| Compound | Symmetry | Functional | Predicted E_gap [eV] |
|---|---|---|---|
| Pd2Ga | Pnma | ML-r2SCAN | 0.0 |
| CsCa6Cd4P4N2 | R-3m | ML-r2SCAN+rVV10 | 0.0 |